# Neural-network predictions for possibly hypothetical materials (not first-principles results)

At the ML-r²SCAN+rVV10 level, Sn3O2I2 [P21/m] shows an elastic shear modulus of 12.4 GPa.
At the ML-DFT-r2SCAN level, CsGaGeO4 [P63] shows an elastic shear modulus of 29.5 GPa.
At the ML-r²SCAN+U+rVV10 level, NiAl$_2$Cl$_8$ [No. 14] shows an elastic shear modulus of 7.9 GPa.
At the ML-DFT-r2SCAN level, CaCoP [No. 62] shows an elastic shear modulus of 55 GPa.
According to ML-DFT-r2SCAN, Al$_2$Si$_2$Se$_7$ [No. 5] has an elastic shear modulus of 19.5 GPa.
According to ML-DFT-r2SCAN, Rh$_2$MoO$_6$ [No. 15] has an elastic shear modulus of 67 GPa.
According to ML-DFT-r2SCAN, SrLa$_2$Ni$_2$ [No. 65] has an elastic shear modulus of 11.4 GPa.
According to ML-DFT-r2SCAN, Sb$_3$AsSe$_6$ [No. 11] has an elastic shear modulus of 8.8 GPa.
According to ML-DFT-r2SCAN, Ba$_4$Ca$_2$Zn$_3$Pd$_3$ [No. 10] has an elastic shear modulus of 10.8 GPa.
According to ML-DFT-r2SCAN, Ca4LaIn5 [P4/mmm] has an elastic shear modulus of 22.0 GPa.
At the ML-r²SCAN+U level, ZnNiP$_2$O$_7$ [No. 14] shows an elastic shear modulus of 59 GPa.
According to ML-DFT-r2SCAN, Rh4Zn3Ga4 [P2/m] has an elastic shear modulus of 60 GPa.
According to ML-DFT-r2SCAN, Ti$_2$Co$_9$Si [No. 166] has an elastic shear modulus of 61 GPa.
According to ML-r²SCAN+rVV10, Na3Ba3As2P [P-62m] has an elastic shear modulus of 24.4 GPa.
At the ML-DFT-r2SCAN level, Ba$_4$Os$_2$O$_9$ [No. 150] shows an elastic shear modulus of 34.8 GPa.
According to ML-DFT-r2SCAN, Bi7Ge8SbTe20 [P3m1] has an elastic shear modulus of 15.8 GPa.